According to ML-DFT (r2SCAN), Al3 Ru1 Sn1 Y6 Zn4 (P-6m2) has an interband ε_2 at 1.5 eV of 21.8.

At the ML-DFT (r2SCAN) level, Cu1 Li1 N1 Ni2 (P4/mmm) shows an interband ε_2 at 1.5 eV of 14.7.

According to ML-DFT (r2SCAN), As1 Sc1 Sr1 (I41md) has an interband ε_2 at 1.5 eV of 6.8.

At the ML-DFT (r2SCAN) level, Cu1 Ga5 Sc6 (Cmmm) shows an interband ε_2 at 1.5 eV of 33.3.

According to ML-DFT (r2SCAN), Cu1 Rh1 Sb2 Sr1 (P4/nmm) has an interband ε_2 at 1.5 eV of 10.9.

At the ML-DFT (r2SCAN) level, Ga1 Sc1 Zn2 (I4/mmm) shows an interband ε_2 at 1.5 eV of 29.7.

At the ML-DFT (r2SCAN) level, Cu3 Sc4 Zn1 (R-3m) shows an interband ε_2 at 1.5 eV of 7.7.

According to ML-DFT (r2SCAN), Cu1 Si1 Ta1 (P-62m) has an interband ε_2 at 1.5 eV of 25.7.